Machine-learning estimates, not calculations

We ran estimated r2SCAN+rVV10 on monoclinic Ni<sub>3</sub>Sn<sub>4</sub>(100) on cubic LaPt<sub>2</sub>(100) and found that its W<sub>sep</sub> is 2.65 J/m².

When hcp Os(0001) on orthorhombic Co<sub>2</sub>Si(100) is calculated with estimated r2SCAN+rVV10, the W<sub>sep</sub> is 5.08 J/m².

When P42/mnm MoO2(100) on Cmcm YGe3(010) is calculated with estimated r2SCAN+rVV10, the W<sub>sep</sub> is 2.55 J/m².

When C15 PrMg<sub>2</sub>(111) on cubic BaS(100) is calculated with estimated r2SCAN+rVV10 (remark: this method failed a lab check: work of separation), the W<sub>sep</sub> is 0.7 J/m².

We ran estimated r2SCAN+rVV10 on tetragonal YSi<sub>2</sub>(101) on rhombohedral YI<sub>3</sub>(0001) (remark: this method failed a lab check: work of separation) and found that its W<sub>sep</sub> is 0.47 J/m².

We ran estimated r2SCAN+rVV10 on orthorhombic V<sub>6</sub>Si<sub>5</sub>(110) on tetragonal Hf<sub>5</sub>Te<sub>4</sub>(110) and found that its W<sub>sep</sub> is 1.67 J/m².

We ran estimated r2SCAN+rVV10 on rhombohedral GeTe(11-20) on cubic Rb<sub>2</sub>TeCl<sub>6</sub>(100) and found that its W<sub>sep</sub> is 0.19 J/m².

We ran estimated r2SCAN+rVV10 on cubic MgAu(110) on hexagonal Sc<sub>5</sub>Si<sub>3</sub>(10-10) and found that its W<sub>sep</sub> is 2.49 J/m².